Rough figures, taken from calculations and perturbed at random

Formula; Space group; System; Method; Remark; Result
monoclinic HfO2; -; Si at a site normally held by Hf paired with Sr substituting for Hf at nearest-neighbour distance; approximate HSE06; -; pair binding energy at total charge -2 0.79 eV
zircon (ZrSiO4); -; O monovacancy adjacent to a vacancy left by a missing O atom; approximate HSE06; -; ε(+1/0) above the valence band maximum 4.26 eV
diamond cubic Si; -; substitutional gold next to a vanadium interstitial defect; approximate DFT-HSE06; -; binding energy of the complex (positive if bound) for neutral pair from neutral constituents 1.7 eV
3C-SiC; -; B on Si's site next to interstitial H; approximate HSE06; -; energy lowering upon pairing, B_Si(-1) + H_i(+1) → B_Si–H_i(0) 2.31 eV
rutile GeO2; -; vacancy of O next to interstitial H; approximate HSE06; the atom fills the vacancy; E_B (neutral) 0.94 eV
monoclinic Ga2O3; -; Be_Ga-Ge_Ga pair; approximate HSE06; -; binding energy (positive if they attract) (Fermi level at mid-gap) 0.61 eV
α-quartz SiO2; -; Ga_Si-S_O complex; approximate HSE06; -; transition level for +1/0 relative to the VBM 2.61 eV
CuAu-I ordered InGaAs2; P-4m2; Be on Ga's site next to Zn on Ga's site, an ordered alloy; approximate HSE06; at or just beyond a band edge in HSE06; transition level above valence band (0/-2) 0.08 eV
rhombohedral LaAlO3; -; S_int(-2); approximate r2SCAN; -; hopping barrier for long-range diffusion (in all three dimensions) 2.64 eV
hexagonal La2O3; -; Ge on the La sublattice as a nearest neighbour of Ge at a site normally held by La; approximate HSE06; -; reaction energy gain for Ge_La(-1) + Ge_La(-1) → Ge_La–Ge_La(-2) 0.49 eV
2H-MoS2; -; V_Mo vacancy beside Cl in place of one S atom; approximate HSE06; -; E_B (neutral) 2.47 eV
YOF; -; +2 state of diffusing Hf interstitials, rhombohedral, unpaired electrons: 2; approximate r2SCAN; If the spin changes on the way, to 0 unpaired electrons, the barrier in r2SCAN could be as low as 3.91 eV; diffusion barrier (within the (0 0 1) plane) 4.37 eV